Surrogate-model predictions

formula  functional  remark  work of separation [J m⁻²]
film of Co(0001) (P63/mmc) on PbS(110) (Fm-3m)  ML-estimated r2SCAN+rVV10  this method failed a lab check: work of separation  1.67
film of MgPdF6(01-12) (R-3) on AlPO4(10-10) (P3121)  ML-estimated r2SCAN+rVV10  -  1
Pm-3m TmTl(100) on F-43m AgI(110)  ML-estimated r2SCAN+rVV10  this method failed a lab check: work of separation  1.82
Cm ScAl3N4(010) [wurtzite (11-20)] on R-3 ZnPtF6(01-12)  ML-estimated r2SCAN+rVV10  -  1.76